| formula | space group | system | method | remark | result |
|---|---|---|---|---|---|
| Sc2Mn3V3CuRu | Fm-3m | - | ML-r²SCAN | - | heat of formation -0.15 eV per atom |
| Mg0.61Si0.29La0.1O1.34 glass | - | - | ML-HSE | a learned potential made the glass | estimated band gap including tail states 5.24 eV |
| brownmillerite-type Fe2Ca2O5 | - | Ca–Fe antisite pair, charge: 0 | ML-r²SCAN+U | - | formation energy of a close antisite pair 2.23 eV |
| Ga5Co6Ta | Cmmm | - | ML-r²SCAN | - | compression modulus 188 GPa |
| Y5C3P | R3 | carbon vacancy | ML-HSE | further charges may be stable | E(+/0) - E_VBM 0.82 eV |
| Se0.51Ga0.24S0.18Ge0.07 glass | - | - | ML-r²SCAN+rVV10 | a learned potential made the glass | mass density 4.15 g cm⁻³ |
| HgTiO3 | R-3c | - | ML-HSE | - | heat of formation -1.93 eV per atom |
| Bi3BO6 | C2/m | - | ML-r²SCAN+U and HSE06 | - | high-frequency relative permittivity 5.35 |
| MnS | Fm-3m | - | ML-r²SCAN and HSE06 | - | static k value 22.2 |
| H12B3P2N | Amm2 | - | ML-HSE | - | estimated bandgap energy 6.22 eV |
| In3La5(021) | C2/m | - | ML-r²SCAN | - | work function Φ 3.01 eV |
| NiAl(110) on ZnO(11−20) (wurtzite structure) | - | - | ML-r²SCAN+rVV10 with HSE06 band edges | - | Schottky barrier to the conduction band -0.07 eV |
| GeSe(001) on top of TiSi2(111) (Fddd) | - | - | ML-r²SCAN+rVV10 | this method failed a lab check | work of interfacial separation 0.88 J m-2 |
| In8Sn3Bi2 | C2/m | (010) surface | ML-RPBE | - | H adsorption energy (RPBE) 0.47 eV |
| GdAlTeO6 | P312 | temperature: 300 | ML-r²SCAN | - | isotopically pure average lattice thermal conductivity at 300 K (r2SCAN, BTE) 11.3 W/m·K |
| Li3Ni8Ge5 | Pm-3m | - | ML-GGA-PBEsol | - | shear modulus 47.5 GPa |
| Al12Ge | R-3 | - | ML-r²SCAN | - | estimated bandgap energy 0.00 eV |
| Co3As2 | C2/m | - | ML-r²SCAN | - | intraband plasma frequency 2.38 eV |
| bilayer VCl2 | - | - | ML-r²SCAN+rVV10 | this method failed a lab check | interlayer separation energy 0.203 J m-2 |
| RhMn | Pm-3m | - | ML-r²SCAN | - | direction-averaged coefficient of linear thermal expansion (CLTE) at 300 K 10.5 10⁻⁶/K |
| In0.1875Ga0.8125As0.3125Sb0.6875/InxAl1−xAs (x = 0.4375), strained to InSb (001) | - | - | ML-HSE06 + SOC | this method failed a lab check | valence band offset ΔEv (positive if lower in the second layer) 0.47 eV |
| As0.52Se0.27Ge0.21 glass | - | - | ML-r²SCAN+D3 | a learned potential made the glass | estimated band gap (tail states excluded) 1.35 eV |
| Ca4Tl2Te5(0001) | P-3m1 | - | ML-r²SCAN | - | ionization potential (IP) 4.08 eV |
| amorphous Y44Zn30Ge13Sb13 oxide | - | - | ML-r²SCAN+rVV10 | a learned potential made the glass | mass density 5.41 g cm⁻³ |